Within ML-r2SCAN+rVV10, TlB4Rh3S3O9 (C2) is found to have a modulus of elasticity in shear of 33.7 GPa.
TiSb2/ZnO (0001) was studied in ML-r2SCAN with HSE06 band edges (remark: this method failed a lab check), where its φ_Bn equals -0.79 eV.
Within ML-r2SCAN+rVV10, NaLiAs2S4 (P1) (temperature: 300) is found to have a mean κ_lat at 300 K with no phonon–isotope scattering (r2SCAN phonon BTE) of 0.96 W m⁻¹ K⁻¹.
SrYHf2U3N9 (I-43m) was studied in ML-r²SCAN, where its ΔE_f equals -1.65 eV/atom.
Mn2PdP (Amm2) was studied in ML-r²SCAN, where its ΔE_f equals -0.51 eV/atom.
A single manganese impurity atom in tantalum (Im-3m) was studied in ML-r²SCAN, where its enthalpy of dissolution of the solute from its elemental form equals 0.27 eV.
The point defect F_S in BiRhS (P2_13) (Δμ at the growth limit of lowest defect ΔH_f) was studied in ML-r2SCAN with HSE06 band edges (remark: further charges may be stable), where its defect formation energy E^f for a mid-gap Fermi level equals 1.25 eV.
Within ML-r²SCAN, AcCaIO6 (P312) is found to have a hole mass of 4.7 m_e.
Within ML-r²SCAN, Sc16Sb4H4C8Cl3F (P4/mmm) is found to have a ΔE_f of -1.16 eV/atom.
Ba3Sr8Ca4Ge6N18 (P-1) was studied in ML-r²SCAN, where its estimated band gap equals 2.24 eV.
Within ML-r²SCAN, a single silver impurity atom in tin (I4/mmm) is found to have an enthalpy of dissolution of the solute from its elemental form of 0.42 eV.
AsS2 (P-1) was studied in ML-r2SCAN and r2SCAN+rVV10, where its optical dielectric constant equals 7.78.
Within ML-r2SCAN+rVV10, the cubic Pt (100)/orthorhombic BaB2Se6 (001) interface (remark: this method failed a lab check) is found to have a work of separation of 1.66 J m⁻².
a Sb (01-12) contact to 1L PdSe2 was studied in ML-r2SCAN+rVV10 with HSE06 band edges (remark: this method failed a lab check), where its φ_Bn equals 0.74 eV.
Within ML-r2SCAN+rVV10, the tetragonal CuAl2 (101)/trigonal SrMg2As2 (0001) interface (remark: this method failed a lab check) is found to have a work of separation of 1.11 J m⁻².
The (-111) face of C14H20CoCuN4O12 (P-1) (from the bulk band edges) was studied in ML-r2SCAN+rVV10, where its VBM depth below vacuum equals 5.24 eV.
Within ML-r2SCAN+rVV10, Sr2Tm6AlCu5 (Immm) is found to have a ΔE_f of -0.17 eV/atom.
amorphous cobalt-hafnium-iron-boron (73 at.% Co, 10 at.% Hf, 7 at.% Fe and 10 at.% B) was studied in ML-r²SCAN (remark: a learned potential made the glass), where its ΔE_f equals -0.02 eV/atom.
Hf3TaBeFe4Cu7 (I4/mmm) was studied in ML-r²SCAN, where its modulus of elasticity in shear equals 58 GPa.
Within ML-r²SCAN, LiAlSi2O6 (C2/c) (at 300 K) is found to have a lattice thermal conductivity without isotope scattering of 5.2 W m⁻¹ K⁻¹.
Within ML-r²SCAN, LiLa(SiN2)2 (P2_1/m) is found to have a hole mass of 1.26 m_e.
Be3GeN2O2 (Pmc21) was studied in ML-r²SCAN, where its electron effective mass equals 0.45 m_e.
Within ML-r²SCAN, Ta2MnNb2Rh (P4mm) is found to have an estimated band gap of 0.00 eV.
The (11-20) face of Sc4C2AsS (P-6m2) was studied in ML-RPBE, where its RPBE E_ad(CH3) equals 0.07 eV.
The (10-2) face of K6Pd2O7 (P2_1/c) was studied in ML-r²SCAN, where its VBM depth below vacuum equals 2.87 eV.
Within ML-RPBE, the (0001) face of Sc3Co8B (P3m1) is found to have an E_ads(H) from RPBE of -0.62 eV.
Within ML-GGA-PBEsol, Ba8Sr8Pu7RuO32 (P-4) is found to have a modulus of elasticity in shear of 48.7 GPa.
The (11-1) face of RaCoN3 (C2/m) was studied in ML-r²SCAN, where its meta-GGA (r2SCAN) adsorption energy for *O equals 0.67 eV.
Nb(110) on Si2N2O(010) (sinoite structure) was studied in ML-r2SCAN+rVV10 (remark: this method failed a lab check), where its work of separation equals 2.97 J m⁻².
Within ML-HSE06 + SOC, the In0.1875Ga0.8125As0.3125P0.6875/MgSSe (50% Se) interface (substrate: AlAs0.625P0.375(001)) (remark: this method failed a lab check) is found to have a valence band discontinuity ΔE_v (positive if higher in the first layer) of 1.72 eV.
amorphous Ti15.9Si13.5Sr10.3O42.8N17.5 was studied in ML-r²SCAN (remark: a learned potential made the glass), where its formation energy E_f equals -2.55 eV/atom.
Within ML-r²SCAN, the (110) face of CuMg2AlO4 (I-42m) is found to have a γ_surf of 1.31 J m⁻².